# ML estimates for known or invented materials (not first-principles results)

With ML-r2SCAN+rVV10, we obtain for non-crystalline Al16.6Si11.7La9.4O62.3 (remark: a learned potential made the glass) an energy of formation from the elements of -3.3 eV/atom.

With ML-DFT-r2SCAN, we obtain for tetragonal Er15InGa9Ni (P4/mmm, no. 123) a mean linear CTE at 300 K of 13 ppm/K.

With ML-r2SCAN with hybrid band edges, we obtain for the a-Nb2O5/InP interface (remark: a learned potential made the glass; this method failed a lab check) an electron tunneling barrier of 1.2 eV.

Calculations on tetragonal AuAs (P42/mmc, no. 131) with ML-DFT-r2SCAN yield a bulk elastic modulus of 76 GPa.

Calculations on Fm-3m CaS(100) on R-3m KDyS2(10-14) with ML-r2SCAN+rVV10 with HSE06 band edges (remark: 4f levels left out) yield a valence-band edge of the film above that of the substrate of -0.1 eV.

Calculations on non-crystalline B39Ba1.2O59.8 with ML-r2SCAN+rVV10 (remark: a learned potential made the glass) yield an energy of formation from the elements of -2.6 eV/atom.

With ML-DD-RSH-CAM, we obtain for the point defect Vac_N in triclinic CaAcMgVN4 (P-1, no. 2) (remark: further charges may be stable) an acceptor level (0/-) above Ev of 3.0 eV.

Calculations on the point defect N_Se in tetragonal AgCu2PSe4 (I-42m, no. 121) with ML-r2SCAN with HSE06 band edges (remark: further charges may be stable) yield an acceptor level (0/-) above Ev of 0.1 eV.

Calculations on tetragonal Br2AgPd2 (P4/mbm, no. 127) with ML-DFT-r2SCAN yield a plasma frequency ωp of 2.6 eV.

Calculations on hexagonal WRe3C2 (P63/mmc, no. 194) with ML-DFT-r2SCAN yield a formation enthalpy of -0.1 eV/atom.

Calculations on orthorhombic Sc4Nb4CuSb8Ir7 (Pmn21, no. 31) with ML-DFT-HSE06 yield a predicted band gap of 0.9 eV.

Calculations on rhombohedral La4Ru3As (R-3m, no. 166) with ML-DFT-r2SCAN yield a predicted band gap of 0.0 eV.

With ML-DFT-r2SCAN, we obtain for crystalline Mo on amorphous HfSiO4 with 4.5 O/nm² between them (remark: a learned potential made the glass) an unrelaxed interfacial separation energy per unit area of 1.3 J/m^2.

With ML-r2SCAN+rVV10, we obtain for monoclinic Na2Hf2SnSe6 (P2/c, no. 13) a mean κ_lat at 300 K with no phonon–isotope scattering (r2SCAN phonon BTE) of 1.2 W/(m·K).

With ML-r2SCAN+rVV10 with HSE06 band edges, we obtain for a chalcopyrite CuAlTe2(110)/tetragonal Cu2ZnSiTe4(001) stack a valence-band edge of the film above that of the substrate of -0.4 eV.

With ML-r2SCAN+rVV10, we obtain for hexagonal BaCoSi (P63/mmc, no. 194) an elastic shear modulus of 23 GPa.

With ML-r2SCAN+rVV10, we obtain for Pt3Sn(111) on ZrSi(210) (FeB structure) (remark: this method failed a lab check) a work of separation W_sep of 3.4 J/m^2.

With ML-r2SCAN+rVV10 with HSE06 band edges, we obtain for fcc Cu(110) on cubic BAs(110) (remark: this method failed a lab check) an n-type barrier height of 1.4 eV.

Calculations on the a-Zr0.8Sc0.2O1.9/GaAs interface with ML-r2SCAN with hybrid band edges (remark: a learned potential made the glass; this method failed a lab check) yield an electron tunneling barrier of 1.6 eV.

With ML-RPBE, we obtain for the (010) surface of Ca2YVO6 (P21/c) a N adsorption energy (RPBE) of 1.7 eV.

Calculations on rhombohedral CdNa2I6 (R3, no. 146) with ML-r2SCAN+rVV10 yield an effective mass (holes) of 2.7 mₑ.

Calculations on orthorhombic BaPbCr2O5 (Pca21, no. 29) (evaluated at temperature T = 300 K) with ML-r2SCAN+U yield an isotopically pure lattice thermal conductivity of 2.0 W/(m·K).

With ML-r2SCAN+rVV10 with HSE06 band edges, we obtain for monolayer GaTe on VN(100) (remark: this method failed a lab check) an n-type barrier height of 0.4 eV.

With ML-DFT-r2SCAN, we obtain for tetragonal NbIn3Fe6Pt6 (P4/mmm, no. 123) a plasma frequency ωp of 3.9 eV.